Estimated by a model fitted to DFT

| Compound | Functional | Remark | Work of separation [J/m²] |
|---|---|---|---|
| Sn(110) grown on ZrS2(0001) | ML-predicted r2SCAN+rVV10 | this method failed a lab check: work of separation | 0.43 |
| NaMgF3(010) grown on TbN(100) | ML-predicted r2SCAN+rVV10 | - | 0.89 |
| Co2AlSi2(0001) grown on Ti5Si4(100) | ML-predicted r2SCAN+rVV10 | - | 3.5 |
| Ca4Bi2O(001) grown on RuSb2(101) | ML-predicted r2SCAN+rVV10 | - | 1.24 |
| AgAuF4(101) grown on CuGaSe2(101) | ML-predicted r2SCAN+rVV10 | - | 0.92 |
| IrGe(011) grown on Bi3Se4(0001) | ML-predicted r2SCAN+rVV10 | - | 1.12 |
| R-3m Sr2NI(10-14) on Pnma PbCl2(001) | ML-predicted r2SCAN+rVV10 | - | 0.54 |
| PdCoO2(01-12) grown on Ge(110) | ML-predicted r2SCAN+rVV10 | this method failed a lab check: work of separation | 1.63 |
| triclinic HfZrO4(001) [baddeleyite (001)] grown on Zr3GeO8(001) | ML-predicted r2SCAN+rVV10 | - | 3.28 |
| RhTe(10-11) grown on TaSi2(10-10) | ML-predicted r2SCAN+rVV10 | - | 3.44 |
| ZrSe3(101) grown on LaGaO3(100) | ML-predicted r2SCAN+rVV10 | - | 0.57 |
| Pa-3 CuS2(110) on Pm-3m ScPt(110) | ML-predicted r2SCAN+rVV10 | - | 3.12 |